# Machine-learning estimates

ML-r²SCAN predicts that a Ca<sub>5</sub>Au<sub>2</sub>/ZnS(001) Schottky contact has an interface energy of -2.49 J/m². ML-r²SCAN predicts that a NbRh<sub>3</sub>/c-BN(001) Schottky contact has an interface energy of 4.21 J/m². ML-r²SCAN gives a Hf<sub>2</sub>Ni/InAs(110) Schottky contact an interface energy of -0.11 J/m². ML-r²SCAN gives a ScAg/α-Ga<sub>2</sub>O<sub>3</sub>(11-20) Schottky contact an interface energy of -5.75 J/m². ML-r²SCAN predicts that a PtZn/AlGaAs<sub>2</sub>(110) Schottky contact has an interface energy of 0.74 J/m². ML-r²SCAN gives an Au<sub>5</sub>Sn/GaSb(100) Schottky contact an interface energy of 0.20 J/m². ML-r²SCAN gives a CaPb<sub>3</sub>/Ge(111) Schottky contact an interface energy of 0.17 J/m². ML-r²SCAN predicts that MoRh3 on 3C-SiC(110) has an interface energy of 1.67 J/m².